Predictions of a model fitted to DFT for possibly hypothetical materials:

| formula | symmetry | system | theory | remark | result |
|---|---|---|---|---|---|
| SbBiSnO6 | P-31c | - | ML-r2SCAN | - | ion-clamped dielectric constant 4.67 |
| ErLa₂S₆Y | Cmmm | hydrogen in an interstitial position, in the growth that favours it most | ML-r2SCAN+rVV10 with HSE06 band edges | further charges may be stable | defect formation energy E^f for a mid-gap Fermi level 0.85 eV |
| Mn₂PSbSr | I4mm | - | ML-r2SCAN | - | shear modulus G 24.4 GPa |
| AlCu₂Ti₃ | P4/mmm | - | ML-r2SCAN | - | bulk modulus B0 130 GPa |
| Mg9Al8Ga6SbIr3 | Cmc21 | - | ML-r2SCAN | - | Drude plasma energy ħΩ_p 3.06 eV |
| F₈Rb₂Te | Imm2 | - | ML-r2SCAN | - | CBM effective mass 1.34 m₀ |
| Fe(110) deposited on rock salt-type KBr(001) | - | - | ML-r2SCAN+rVV10 with HSE06 band edges | - | barrier height ΦBn 1.86 eV |
| Ge2VSn | I4/mmm | Sn and V on each other's sites, charge: 0 | ML-r2SCAN | - | ΔE for site exchange of a nearby atom pair 1.66 eV |
| La2Au3Ga5 | F-43m | - | ML-r2SCAN | - | bulk modulus B0 87 GPa |
| Ag2Ba3Mo3Re2O20 | I41/a | - | ML-r2SCAN | - | bulk modulus B0 46.5 GPa |
| LiNaS | Pnma | - | ML-r2SCAN | - | ion-clamped dielectric constant 3.60 |
| ZnAl2Zr6N9 | I-4m2 | - | ML-r2SCAN | - | bulk modulus B0 247 GPa |